At the ML-DFT (r2SCAN) level, orthorhombic CoNiSn2Ge2Au16 [#63] shows a states at Fermi level of 0.343 per eV per atom.

At the ML-DFT (r2SCAN) level, hexagonal BaNi3Ir8Rh4 [#187] shows a states at Fermi level of 0.97 per eV per atom.